Output of a DFT surrogate for real and hypothetical materials (not first-principles results).

| formula | method | remark | work of separation [J/m²] |
|---|---|---|---|
| cubic C(111)/tetragonal SnO₂(101) interface, coincidence cell 2 | ML-r²SCAN+rVV10 | this method failed a lab check | 4.14 |
| P-3m1 HfSe2(0001) on Pnma SrH2(011) | ML-r²SCAN+rVV10 | this method failed a lab check | 0.36 |
| hexagonal Hf₅Al₃N(0001)/rhombohedral Sb(0001) interface | ML-r²SCAN+rVV10 | this method failed a lab check | 2.15 |
| P-3m1 Co2AlSi2(01-11) on Fd-3m MgIn2S4(100) | ML-r²SCAN+rVV10 | this method failed a lab check | 1.22 |
| trigonal Ho₂O₂Se(0001)/cubic SrO(100) interface | ML-r²SCAN+rVV10 | this method failed a lab check | 0.78 |
| bcc Nb(110)/cubic CsBr(110) interface | ML-r²SCAN+rVV10 | this method failed a lab check | 0.52 |
| rhombohedral PrAlO₃(10-14)/orthorhombic CsS(101) interface, coincidence cell 3 | ML-r²SCAN+rVV10 | this method failed a lab check | 0.56 |
| Pm-3m SmRh(110) on P21/m ZrSe3(001) | ML-r²SCAN+rVV10 | this method failed a lab check | 1.89 |